{"compound": "monolayer WSi2N4 on PtTe", "method": "ML-r2SCAN+rVV10 with HSE06 band edges", "remark": "this method failed a lab check", "n-type SBH [eV]": 1.7}
{"compound": "1L-MoSi2N4 contacted by RuAl(110)", "method": "ML-r2SCAN+rVV10 with HSE06 band edges", "remark": "this method failed a lab check", "n-type SBH [eV]": 0.6}
{"compound": "1L-MoSSe (Se side down) contacted by Au(111)", "method": "ML-r2SCAN+rVV10 with HSE06 band edges", "remark": "this method failed a lab check", "n-type SBH [eV]": 0.9}
{"compound": "1L-Bi2Se3 contacted by PdTe2", "method": "ML-r2SCAN+rVV10 with HSE06 band edges", "remark": "this method failed a lab check", "n-type SBH [eV]": -0.6}
{"compound": "monolayer phosphorene on Ir(111)", "method": "ML-r2SCAN+rVV10 with HSE06 band edges", "remark": "this method failed a lab check", "n-type SBH [eV]": 0.4}
{"compound": "monolayer BiOBr on Ru(10-11)", "method": "ML-r2SCAN+rVV10 with HSE06 band edges", "remark": "this method failed a lab check", "n-type SBH [eV]": -0.5}
{"compound": "1L-PbI2 contacted by ZrSiTe", "method": "ML-r2SCAN+rVV10 with HSE06 band edges", "remark": "this method failed a lab check", "n-type SBH [eV]": 0.7}
{"compound": "1L-α-In2Se3 (octahedral In down) contacted by ZrTe2", "method": "ML-r2SCAN+rVV10 with HSE06 band edges", "remark": "this method failed a lab check", "n-type SBH [eV]": -0.1}
{"compound": "1L-BiOI contacted by TiC(100)", "method": "ML-r2SCAN+rVV10 with HSE06 band edges", "remark": "this method failed a lab check", "n-type SBH [eV]": -0.2}
{"compound": "1L-α-In2Se3 (tetrahedral In down) contacted by Sn(100)", "method": "ML-r2SCAN+rVV10 with HSE06 band edges", "remark": "this method failed a lab check", "n-type SBH [eV]": 0.3}
{"compound": "1L-SnSe contacted by RuAl(110)", "method": "ML-r2SCAN+rVV10 with HSE06 band edges", "remark": "this method failed a lab check", "n-type SBH [eV]": 0.7}
{"compound": "1L-MoSi2N4 contacted by Ir(110)", "method": "ML-r2SCAN+rVV10 with HSE06 band edges", "remark": "this method failed a lab check", "n-type SBH [eV]": 0.3}